AlAs–In0.125Al0.125Ga0.75As0.8125Sb0.1875 heterointerface on AlAs0.75Sb0.25(001) | ML-HSE06 + SOC (remark: this method failed a lab check) | barrier height for electrons going from AlAs to In0.125Al0.125Ga0.75As0.8125Sb0.1875: -0.20 eV
Si1−xSnx (x = 0.125)–AlxGa1−xAs (x = 0.375) heterointerface on Ge(001) | ML-HSE06 + SOC (remark: this method failed a lab check) | barrier height for electrons going from Si0.875Sn0.125 to Al0.375Ga0.625As: 0.61 eV
AlP–Ge heterointerface on Si0.5Ge0.5(001) | ML-HSE06 + SOC (remark: this method failed a lab check) | barrier height for electrons going from AlP to Ge: 0.51 eV
GaAs1−xSbx (x = 0.5625)–GaAs heterointerface on GaAs(110) | ML-HSE06 + SOC (remark: this method failed a lab check) | barrier height for electrons going from GaAs0.4375Sb0.5625 to GaAs: -0.01 eV
InxAl1−xAs (x = 0.75)–GaAs heterointerface on InP(001) | ML-HSE06 + SOC (remark: this method failed a lab check) | barrier height for electrons going from In0.75Al0.25As to GaAs: 0.04 eV
GaAs0.375P0.625/In0.1875Ga0.8125P on Al0.625Ga0.375P(001) | ML-HSE06 + SOC (remark: this method failed a lab check) | barrier height for electrons going from GaAs0.375P0.625 to In0.1875Ga0.8125P: -0.05 eV
In0.25Ga0.75As0.25P0.75–ZnSe heterointerface on GaAs(110) | ML-HSE06 + SOC (remark: this method failed a lab check) | barrier height for electrons going from In0.25Ga0.75As0.25P0.75 to ZnSe: -0.05 eV
MgS1−xSex (x = 0.4375)–InxAl1−xAs (x = 0.5625) heterointerface on InP(001) | ML-HSE06 + SOC (remark: this method failed a lab check) | barrier height for electrons going from MgS0.5625Se0.4375 to In0.5625Al0.4375As: -0.61 eV
GaP–In0.5Al0.5As0.4375P0.5625 heterointerface on GaAs(001) | ML-HSE06 + SOC (remark: this method failed a lab check) | barrier height for electrons going from GaP to In0.5Al0.5As0.4375P0.5625: 0.20 eV
In0.25Ga0.75As0.0625P0.9375–GaAs heterointerface on Si(110) | ML-HSE06 + SOC (remark: this method failed a lab check) | barrier height for electrons going from In0.25Ga0.75As0.0625P0.9375 to GaAs: -0.06 eV
ZnxCd1−xSe (x = 0.25)–Zn0.375Mg0.625Se0.875Te0.125 heterointerface on InP(110) | ML-HSE06 + SOC (remark: this method failed a lab check) | barrier height for electrons going from Zn0.25Cd0.75Se to Zn0.375Mg0.625Se0.875Te0.125: 0.82 eV
GaAs1−xSbx (x = 0.125)–In0.3125Al0.5Ga0.1875As heterointerface on GaAs(001) | ML-HSE06 + SOC (remark: this method failed a lab check) | barrier height for electrons going from GaAs0.875Sb0.125 to In0.3125Al0.5Ga0.1875As: 0.22 eV
In0.0625Al0.9375P/In0.25Al0.75As on InAs(110) | ML-HSE06 + SOC (remark: this method failed a lab check) | barrier height for electrons going from In0.0625Al0.9375P to In0.25Al0.75As: 0.29 eV
GaSb–HgxZn1−xSe (x = 0.5) heterointerface on InAs(001) | ML-HSE06 + SOC (remark: this method failed a lab check) | barrier height for electrons going from GaSb to Hg0.5Zn0.5Se: -0.92 eV
GaAs/In0.4375Al0.3125Ga0.25As on Al0.5Ga0.5As(001) | ML-HSE06 + SOC (remark: this method failed a lab check) | barrier height for electrons going from GaAs to In0.4375Al0.3125Ga0.25As: -0.06 eV
InAs1−xPx (x = 0.5625)–In0.5Al0.1875Ga0.3125As0.8125Sb0.1875 heterointerface on GaSb(001) | ML-HSE06 + SOC (remark: this method failed a lab check) | barrier height for electrons going from InAs0.4375P0.5625 to In0.5Al0.1875Ga0.3125As0.8125Sb0.1875: 0.06 eV